Estimates, from a fitted model

Table. ML-estimated room-temperature thermal conductivity [W m⁻¹ K⁻¹].
Cd0.8Sr0.2F2: 1.5
tetragonal LiEr0.01Y0.99F4 (I41/a): 5.6
In3Ag3Bi4Se6S6: 0.52
SnCuS2: 1.5
Co0.3Ni2.7S2 (R32): 15
Tl2Co3S2: 1.4
BeCdF4: 2.9
MgCoPb: 13
BaMg2As2 (P-3m1): 5.0
Rb2Pt3Se4: 1.4
Ga2Ge2O7: 7.9
PSSb: 2.7
MgSiN2Yb0.019Eu0.001O0.03: 19
tetragonal Ca3Fe2O6 (I4/mmm): 4.9
Rb2FeF4: 1.5
Ta2HgS6: 3.1
Sn0.84Ge0.16Te: 1.3
Bi2Se2.91S0.09: 0.9
MgSiN2Lu0.002Yb0.018O0.03: 19
EuDy2Br6Cl3: 1.1
PdSeO: 8
cubic Cl3Pd0.8901Pb0.0989N (Pm-3m): 1.5
Al13Ge5H18S38Cl: 2.0
Sm2Te4SO14: 1.1
Li0.3Ta0.8Pb0.2S2: 1.4
CsYW2O8: 2.5
InO (indium monoxide): 21
monoclinic RbGaBAs2HO9 (P21/c): 2.1
BeAl1.97Cr0.03O4: 27
Ba(HS)2: 2.3
KLu(SO4)2: 2.4
NaNd(CO3)2: 1.7